TiIn8SnO13 (P4/nmm) by ML-r2SCAN+rVV10 → highest phonon frequency 696 cm-1
Ta2Si on top of α-Ga2O3(0001) by ML-r2SCAN with HSE06 band edges (remark: this method failed a lab check) → hole barrier 4.45 eV
CuAl2SiN4 (I-42m) by ML-r2SCAN meta-GGA → hole mass (along c) 3.3 m_e
Zr6Ni7Sc6 (P-4m2) by ML-r2SCAN meta-GGA → density 5.95 g/cm³
LaSc3InGa3Co8 (P3m1) by ML-r2SCAN meta-GGA → cohesive energy 4.33 eV/atom
Cd4OS3 (Pmn21), S(i), growth conditions giving the lowest defect formation energy by ML-r2SCAN+rVV10 with HSE06 band edges (remark: further charges may be stable) → formation energy with Fermi level at valence band top (charge +2) 0.44 eV
cobalt silicofluoride (CoSiF6) (R-3) by ML-r2SCAN+U and HSE06 → ionic permittivity 2.73
Fe5PBi (P4/mmm) by ML-r2SCAN meta-GGA → spin polarisation at Fermi level -44 %
Fm-3m LiH(100) on I-42d AgAlSe2(101) by ML-r2SCAN+rVV10 → interface dipole -1.46 eV
YZr2AuN (P4/mmm) by ML-r2SCAN meta-GGA → reflectance (650 nm) 50.4 %
LaNiSi3 (Cmmm) by ML-r2SCAN meta-GGA → interband ε2 (1.25 eV) 20.9
W3MoSe2S6 (P3m1) by ML-r2SCAN+rVV10 shifted to the HSE06 gap → refractive index at 589 nm (across c) 4.68